- Tl(0001) on ZrO2-terminated cubic perovskite-type BaZrO3(001): ML-r²SCAN+rVV10 with HSE06 band edges electron barrier 1.48 eV
- Nb(110) on PbF2(110) (fluorite structure): ML-r²SCAN+rVV10 with HSE06 band edges electron barrier 2.15 eV
- Zr(0001) on TiO2(101) (anatase type): ML-r²SCAN+rVV10 with HSE06 band edges electron barrier 0.04 eV
- CuZn(110) on wurtzite-type ZnO(10−10): ML-r²SCAN+rVV10 with HSE06 band edges electron barrier 0.30 eV
- Pt(111) on β-NaFeO2-type MgSiN2(100): ML-r²SCAN+rVV10 with HSE06 band edges electron barrier 3.65 eV
- Re(0001) on monoclinic tungsten trioxide-type WO3(001): ML-r²SCAN+rVV10 with HSE06 band edges electron barrier 0.21 eV
- Hf(0001) on orthorhombic perovskite-type CaZrO3(001): ML-r²SCAN+rVV10 with HSE06 band edges electron barrier 0.86 eV
- Ni(111) on ZnTiO3(0001) (ilmenite structure): ML-r²SCAN+rVV10 with HSE06 band edges electron barrier 2.08 eV
- Rh(111) on X2 oxyorthosilicate-type Y2SiO5(001): ML-r²SCAN+rVV10 with HSE06 band edges electron barrier 3.71 eV
- Cu(001) on orthorhombic perovskite-type CaTiO3(100): ML-r²SCAN+rVV10 with HSE06 band edges electron barrier 0.18 eV
- Pb(111) on YF3(111) (β-YF3 structure): ML-r²SCAN+rVV10 with HSE06 band edges electron barrier 4.00 eV
- Co(0001) on SiC(10−10) (4H type): ML-r²SCAN+rVV10 with HSE06 band edges electron barrier 1.64 eV
- Rh(111) on wurtzite-type ZnO(11−20): ML-r²SCAN+rVV10 with HSE06 band edges electron barrier 0.38 eV
- Ir(111) on β-NaFeO2-type MgSiN2(100): ML-r²SCAN+rVV10 with HSE06 band edges electron barrier 3.54 eV
- Sn(100) on rock salt-type KBr(001): ML-r²SCAN+rVV10 with HSE06 band edges electron barrier 2.71 eV
- RuAl(110) on antifluorite-type Na2O(111): ML-r²SCAN+rVV10 with HSE06 band edges electron barrier 2.46 eV
- Bi(0001) on zircon-type YPO4(100): ML-r²SCAN+rVV10 with HSE06 band edges electron barrier 3.52 eV
- Au(001) on thortveitite-type Y2Si2O7(110): ML-r²SCAN+rVV10 with HSE06 band edges electron barrier 3.23 eV
- Ce(001) on bixbyite-type Sc2O3(110): ML-r²SCAN+rVV10 with HSE06 band edges electron barrier 1.16 eV
- Al3Sc(111) on Sr-terminated orthorhombic perovskite-type SrHfO3(010): ML-r²SCAN+rVV10 with HSE06 band edges electron barrier 1.60 eV
- Na(110) on rock salt-type LiCl(110): ML-r²SCAN+rVV10 with HSE06 band edges electron barrier 2.32 eV
- Re(0001) on orthorhombic perovskite-type LaGaO3(120): ML-r²SCAN+rVV10 with HSE06 band edges electron barrier 2.26 eV
- Pt(111) on litharge-type PbO(001): ML-r²SCAN+rVV10 with HSE06 band edges electron barrier 0.94 eV
- CuAu(101) on lithiophosphate-type Li3PO4(110): ML-r²SCAN+rVV10 with HSE06 band edges electron barrier 5.02 eV